Estimates for ideal, clean interfaces

LaGa₂(101̄2) deposited on ZnSe(110) by ML-r2SCAN+rVV10 (remark: this method failed a lab check: work of separation) -> interface separation energy 1.1 J/m²
LaPt₂(111) deposited on BeO(0001)A by ML-r2SCAN+rVV10 (remark: this method failed a lab check: work of separation) -> interface separation energy 2.4 J/m²
I4/mmm WSi2(101) on Fm-3m TiN(100) by ML-r2SCAN+rVV10 -> interface separation energy 1.7 J/m²
cubic C(110) deposited on LuNiSb(110) by ML-r2SCAN+rVV10 -> interface separation energy 3.2 J/m²
Y₃Ge₅(011) deposited on Sn(110) by ML-r2SCAN+rVV10 -> interface separation energy 1.3 J/m²
GaSb(110) deposited on TiS₂(0001) by ML-r2SCAN+rVV10 -> interface separation energy 0.3 J/m²
Fm-3m ZrN(100) on P-31m Ta2N(10-10) by ML-r2SCAN+rVV10 -> interface separation energy 3 J/m²
Pbcm TlF(100) on P63mc ZnO(11-20) by ML-r2SCAN+rVV10 -> interface separation energy 0.6 J/m²
Im-3m Ta(100) on P4/mmm SrNb4O6(001) by ML-r2SCAN+rVV10 -> interface separation energy 2.2 J/m²
CoSi₂(111) deposited on PbCl₂(100) by ML-r2SCAN+rVV10 (remark: this method failed a lab check: work of separation) -> interface separation energy 0.5 J/m²
SiC(100) (F4̄3m) deposited on SrSe(100) by ML-r2SCAN+rVV10 -> interface separation energy 2 J/m²
I4/m Zr5Te4(100) on Pnma LaYO3(110) by ML-r2SCAN+rVV10 (remark: this method failed a lab check: work of separation) -> interface separation energy 1.2 J/m²
TaN(112̄0) (P6̄2m) deposited on Co₂FeAl(100) by ML-r2SCAN+rVV10 -> interface separation energy 3.3 J/m²
NbGa₃(001) deposited on BeO(101̄0) by ML-r2SCAN+rVV10 (remark: this method failed a lab check: work of separation) -> interface separation energy 0.8 J/m²
P63mc CdSe(11-20) on Fd-3m MgSc2S4(110) by ML-r2SCAN+rVV10 -> interface separation energy 0.6 J/m²
Rh(110) deposited on InAs(110) by ML-r2SCAN+rVV10 (remark: this method failed a lab check: work of separation) -> interface separation energy 2.8 J/m²
AuSn(101̄1) deposited on AlB2-type YSi₂(112̄0) by ML-r2SCAN+rVV10 -> interface separation energy 1.6 J/m²
Pm-3m CuAu3(110) on P42/mnm SnO2(100) by ML-r2SCAN+rVV10 (remark: this method failed a lab check: work of separation) -> interface separation energy 1.3 J/m²
Fd-3m ScNi2(110) on P63/mmc Tc(0001) by ML-r2SCAN+rVV10 -> interface separation energy 4.5 J/m²
Ni(111)/InTaO₄(1̄11) interface by ML-r2SCAN+rVV10 (remark: this method failed a lab check: a work of adhesion's change between two substrates) -> work of interfacial separation per unit area 1.5 J/m²
Cmcm CrB(010) on P6/mmm LaZn5(10-10) by ML-r2SCAN+rVV10 -> interface separation energy 3.7 J/m²
Ti₈Se₃(001) deposited on Pt(110) by ML-r2SCAN+rVV10 -> interface separation energy 4.9 J/m²
P63/mmc BN(0001) on R-3m MgCN2(11-20) by ML-r2SCAN+rVV10 -> interface separation energy 0.4 J/m²
TiO(201) deposited on PtIn₂(111) by ML-r2SCAN+rVV10 -> interface separation energy 1.9 J/m²